ML-r2SCAN+rVV10 predicts that OsP (C2/m, No. 12) has a vibrational free energy F_vib at T = 298 K of 8 meV per atom.
ML-r2SCAN+rVV10 predicts that BaSc2H2Br3 (Cm) has a vibrational free energy F_vib at T = 298 K of 14 meV per atom.
ML-r2SCAN+rVV10 predicts that Ba5OS4 (I4) has a vibrational free energy F_vib at T = 298 K of -42 meV per atom.
ML-DFT-r2SCAN predicts that CaGe6NiTm2V3 (P321, No. 150) has a vibrational free energy F_vib at T = 298 K of -17 meV per atom.